Properties predicted by machine learning for possibly hypothetical materials.

Y2Rh6SiC [Fm-3m] by ML-DFT (r2SCAN) → interband contribution to ε2 at 2 eV 25.8
Nd12Ga8Pd31Pt4 [P4/mmm] by ML-DFT (r2SCAN) → interband contribution to ε2 at 2 eV 21.6
HfPtMnFe [F-43m] by ML-DFT (r2SCAN) → interband contribution to ε2 at 2 eV 19.2
CaNiAlSi2 [I-4m2] by ML-DFT (r2SCAN) → interband contribution to ε2 at 2 eV 16.1
Ca3CuAl3Si2 [P-62m] by ML-DFT (r2SCAN) → interband contribution to ε2 at 2 eV 28.5
Ag2Au3Sn [Cmmm] by ML-DFT (r2SCAN) → interband contribution to ε2 at 2 eV 13.6
LaMg3AlIn3Cu4 [P-1] by ML-DFT (r2SCAN) → interband contribution to ε2 at 2 eV 25.3
Hf2Co2Ga [P4/mbm] by ML-DFT (r2SCAN) → interband contribution to ε2 at 2 eV 22.6